Calculated results with some random noise added

When a pair made of Zn on the In site and Al on the In site in bixbyite In2O3 is calculated with approximate HSE06 hybrid DFT, the pair binding energy (positive means attraction) for neutral pair from neutral constituents is 0.58 eV.

When a pair made of an Al vacancy defect and B on the Al site in AlN is calculated with approximate HSE06 hybrid DFT (remark: B_Al–v_Al can rearrange into a lower defect; v_Al can rearrange into a lower defect), the pair binding energy (positive means attraction) for B(Al)^{×} + v(Al)′′ ⇌ (B(Al)-v(Al))′′ is 0.35 eV.

We ran approximate HSE06 hybrid DFT on a pair made of O on the As site and Mg on the Ga site in GaAs (remark: the host may rearrange around O_As(-1)) and found that its pair binding energy (positive means attraction) for Mg(Ga)′ + O(As)′ ⇌ (Mg(Ga)-O(As))′′ is 0.95 eV.

When a pair made of Zr on the Hf site and Mg on the Hf site in ferroelectric orthorhombic HfO2 is calculated with approximate HSE06 hybrid DFT (remark: the host may rearrange around Mg_Hf(0)), the pair binding energy (positive means attraction) for Mg(Hf)^{×} + Zr(Hf)^{×} ⇌ (Mg(Hf)-Zr(Hf))^{×} is 0.62 eV.